Estimated by a model fitted to DFT

Task: estimate the estimated hybrid DFT (HSE06) result for hafnium hopping between interstitial positions in YAG (Y3Al5O12) (space group Ia-3d, #230) (garnet, 2+ charge state).
Answer: migration barrier 1.48 eV

Task: estimate the ML-estimated DFT (r2SCAN) result for niobium hopping between interstitial positions in indium phosphide (InP) (space group F-43m, #216) (zinc-blende, 2+ charge state).
Answer: migration barrier 1.61 eV

Q: What does ML-DFT (r2SCAN) give for W migration by the interstitial mechanism in HfSiO4 (space group I41/amd) (zircon-type, charge +3)?
A: The migration barrier is 1.09 eV.

Q: What does ML-hybrid DFT (HSE06) give for vacancy-assisted diffusion of substitutional lithium on lanthanum sites in lanthanum oxide (La2O3) (space group P-3m1, #164) (hexagonal, 5- charge state)?
A: The migration barrier is 1.13 eV.

Task: estimate the surrogate hybrid DFT (HSE06) result for nickel hopping between interstitial positions in gallium arsenide (GaAs) (space group F-43m, #216) (zinc-blende, 2+ charge state).
Answer: migration barrier 0.64 eV

Task: estimate the estimated hybrid DFT (HSE06) result for tantalum hopping between interstitial positions in lanthanum aluminate (LaAlO3) (space group R-3c, #167) (rhombohedral, 1+ charge state).
Answer: migration barrier 1.52 eV

Q: What does estimated DFT (r2SCAN) give for vacancy-assisted diffusion of substitutional indium on hafnium sites in hafnium oxide (HfO2) (space group Pca2_1, #29) (polar orthorhombic, 5- charge state)?
A: The migration barrier is 2.36 eV.

Q: What does ML-DFT (r2SCAN) give for vacancy-assisted diffusion of substitutional yttrium on cadmium sites in cadmium telluride (CdTe) (space group F-43m, #216) (zinc-blende, 1- charge state)?
A: The migration barrier is 1.25 eV.

Q: What does ML-estimated hybrid DFT (HSE06) give for vacancy-assisted diffusion of substitutional nickel on gallium sites in gallium oxide (Ga2O3) (space group C2/m, #12) (β-phase, 4+ charge state)?
A: The migration barrier is 3.06 eV.

Task: estimate the estimated DFT (r2SCAN) result for Au migration by the interstitial mechanism in HfZrO4 (space group Pc) (ordered ferroelectric, charge +1).
Answer: migration barrier 1.32 eV

Task: estimate the ML-predicted hybrid DFT (HSE06) result for phosphorus hopping between interstitial positions in indium oxide (In2O3) (space group Ia-3, #206) (bixbyite, 3+ charge state).
Answer: migration barrier 1.66 eV

Q: What does estimated DFT (r2SCAN) give for vacancy-assisted diffusion of substitutional lanthanum on cobalt sites in cobalt (Co) (space group P6_3/mmc, #194) (hcp)?
A: The migration barrier is 1.46 eV.

Task: estimate the ML-estimated DFT (r2SCAN) result for strontium hopping between interstitial positions in germanium (Ge) (space group Fd-3m, #227) (diamond-cubic, 2+ charge state).
Answer: migration barrier 1.44 eV

Q: What does ML-estimated hybrid DFT (HSE06) give for gallium hopping between interstitial positions in zinc selenide (ZnSe) (space group F-43m, #216) (zinc-blende, 3+ charge state)?
A: The migration barrier is 1.23 eV.

Task: estimate the surrogate DFT (r2SCAN) result for vacancy-assisted diffusion of substitutional chromium on iridium sites in iridium (Ir) (space group Fm-3m, #225) (fcc).
Answer: migration barrier 2.35 eV

Q: What does estimated hybrid DFT (HSE06) give for cobalt hopping between interstitial positions in lithium tantalate (LiTaO3) (space group R3c, #161) (rhombohedral, 1+ charge state)?
A: The migration barrier is 1.26 eV.